BaP10 (space group Cmc21), substitutional O on the P site
functional: ML-HSE06
remark: further charges may be stable
charge-state transition level (-1/0) referenced to the VBM: 1.16 eV

Mg2SnGeN4 (space group Pmn21), substitutional C on the N site
functional: ML-r²SCAN with HSE06 band edges
remark: further charges may be stable
charge-state transition level (-1/0) referenced to the VBM: 1.92 eV